Machine-learning estimates for possibly hypothetical materials.

* amorphous Si58Sc21Al13Ta8 oxide: ML-DFT-r2SCAN (remark: a learned potential made the glass) per-atom formation energy -3.08 eV per atom
* SrMgSe<sub>2</sub> (R3m, no. 160): ML-DFT-r2SCAN shear modulus 21.2 GPa